Surrogate-model predictions

Q: What does estimated HSE06 give for the (Cl_i + C_N) complex in 2H-AlN (remark: shallow levels aren't counted)?
A: The (4+/3+) transition level above the valence band is 0.26 eV.

Q: What does ML-HSE06 give for the (Ni_Ge + Al_Ge) complex in rutile GeO2 (P4_2/mnm) (remark: shallow levels aren't counted)?
A: The (+/0) donor level above the valence band is 0.14 eV.